formula  space group  system  method  remark  transition level ε(+/0) measured from the VBM [eV]
SrCaSi  Pnma  P on Si's site  ML-r²SCAN with HSE06 band edges  further charges may be stable  0.85